Neural-network predictions for materials that may not exist (not simulated directly).

Calculations on SrTi13Bi14O48 (space group Pnma) with ML-r²SCAN yield an average LO phonon energy of 61.9 meV.
With ML-r2SCAN+rVV10 and r2SCAN, we obtain for Ba6La3Al3Te5S10 (space group C2/c) an average LO phonon energy of 23.6 meV.
Calculations on SrSnSe3 (space group P-1) with ML-r2SCAN+rVV10 and r2SCAN yield an average LO phonon energy of 18.1 meV.
Calculations on Cu2MnAsO6 (space group P1) with ML-r²SCAN yield an average LO phonon energy of 60.1 meV.
With ML-r2SCAN+rVV10 and r2SCAN, we obtain for CaTiIn4H28C4 (space group Pbcn) an average LO phonon energy of 30.6 meV.
With ML-r2SCAN+rVV10 and r2SCAN, we obtain for Hg2TeCl2 (space group C2/m) an average LO phonon energy of 15.0 meV.
Calculations on RbCd2Cl5 (space group I4/mcm) with ML-r2SCAN+rVV10 and r2SCAN yield an average LO phonon energy of 20.7 meV.
Calculations on Ba2GaInSe5 (space group P1) with ML-r2SCAN+rVV10 and r2SCAN yield an average LO phonon energy of 19.4 meV.
With ML-r2SCAN+rVV10 and r2SCAN, we obtain for BaCaTeS (space group R3m) an average LO phonon energy of 28.9 meV.
With ML-r²SCAN, we obtain for MgTi5O11 (space group Pnma) an average LO phonon energy of 90.2 meV.
Calculations on SrAc2Te4 (space group I-42d) with ML-r2SCAN+rVV10 and r2SCAN yield an average LO phonon energy of 16.7 meV.
With ML-r²SCAN, we obtain for K3Si(PO3)F6 (space group P63/mmc) an average LO phonon energy of 37.5 meV.
With ML-r²SCAN, we obtain for BiLiSe2 (space group Pnma) an average LO phonon energy of 21.3 meV.
With ML-r²SCAN, we obtain for Y6MnSi2S14 (space group P3) an average LO phonon energy of 35.7 meV.
Calculations on BiSbTe4 (space group Cm) with ML-r2SCAN+rVV10 and r2SCAN yield an average LO phonon energy of 13.7 meV.
With ML-r²SCAN, we obtain for CaCr4S7 (space group Pmn21) an average LO phonon energy of 29.2 meV.